# Surrogate-model predictions for possibly hypothetical materials (not calculations)

YScAl6 (P-6m2) | ML-DFT (r2SCAN) | E_form -0.40 eV atom⁻¹